Learned estimates of DFT results (not calculations).

At the ML-r2SCAN level, Ba8Ni9Ir6Pt9Au2 [Pmma] shows an E_coh of 5.12 eV per atom.

At the ML-r2SCAN+rVV10 level, Sc4S5WO24 [P1] shows an E_coh of 5.54 eV per atom.

At the ML-r2SCAN level, hexagonal Nb2Ta5 [#176] shows an E_coh of 7.53 eV per atom.

According to ML-r2SCAN+rVV10, Ba2CaIn2P4 [C2/m] has an E_coh of 3.93 eV per atom.

At the ML-r2SCAN level, tetragonal Y5Ni2Ga [#140] shows an E_coh of 4.47 eV per atom.

According to ML-r2SCAN, tetragonal CsMg4HgAs [#129] has an E_coh of 2.00 eV per atom.

According to ML-r2SCAN+rVV10, trigonal SrBiO2F [#152] has an E_coh of 4.76 eV per atom.

According to ML-r2SCAN, trigonal CaZn2AgAs2 [#164] has an E_coh of 2.76 eV per atom.

According to ML-r2SCAN+rVV10, monoclinic AlInSb2O8 [#13] has an E_coh of 4.94 eV per atom.

According to ML-r2SCAN+rVV10, monoclinic La4MnPS2 [#10] has an E_coh of 5.49 eV per atom.

According to ML-r2SCAN, orthorhombic Sr2Ni [#62] has an E_coh of 2.66 eV per atom.

At the ML-r2SCAN level, double perovskite Ba2ScSbO6 shows an E_coh of 5.76 eV per atom.

At the ML-r2SCAN level, tetragonal La2CoPt2 [#127] shows an E_coh of 5.59 eV per atom.

According to ML-r2SCAN, rhombohedral Ni4Si3Pt [#146] has an E_coh of 5.31 eV per atom.

At the ML-r2SCAN+rVV10 level, tetragonal CuNaB4Te8 [#111] shows an E_coh of 3.54 eV per atom.

At the ML-r2SCAN level, tetragonal TiSr2ZnN [#123] shows an E_coh of 3.54 eV per atom.

According to ML-r2SCAN, monoclinic Hf3Mo6Cr2 [#12] has an E_coh of 5.43 eV per atom.

At the ML-r2SCAN level, tetragonal La6Hf18CoPt2 [#115] shows an E_coh of 5.86 eV per atom.

At the ML-r2SCAN level, orthorhombic ScPt5Cs2 [#55] shows an E_coh of 4.72 eV per atom.

According to ML-r2SCAN, orthorhombic Y5Ga [#65] has an E_coh of 4.05 eV per atom.

According to ML-r2SCAN, cubic Mn2IrAl [#216] has an E_coh of 4.85 eV per atom.

At the ML-r2SCAN level, triclinic La3Zr4N3 [#1] shows an E_coh of 5.95 eV per atom.

At the ML-r2SCAN level, cubic ScHfCoZn [#216] shows an E_coh of 4.42 eV per atom.

According to ML-r2SCAN, orthorhombic Y2Au3Ag [#69] has an E_coh of 4.26 eV per atom.

According to ML-r2SCAN, V3In2C [P4132] has an E_coh of 4.55 eV per atom.

According to ML-r2SCAN, MgZrRuPd [F-43m] has an E_coh of 5.03 eV per atom.

At the ML-r2SCAN level, triclinic Mg3Bi4Ti3SnCoN12 [#1] shows an E_coh of 4.46 eV per atom.

At the ML-r2SCAN level, monoclinic CoNi2Mn7 [#10] shows an E_coh of 3.78 eV per atom.

At the ML-r2SCAN level, Ta3Ni4P4 [Pm] shows an E_coh of 5.86 eV per atom.

At the ML-r2SCAN level, tetragonal Zr4OsCa [#97] shows an E_coh of 5.59 eV per atom.

According to ML-r2SCAN, cubic Ta7Ga [#225] has an E_coh of 7.36 eV per atom.

According to ML-r2SCAN, Fe4ZnAl3 [I4/mmm] has an E_coh of 3.99 eV per atom.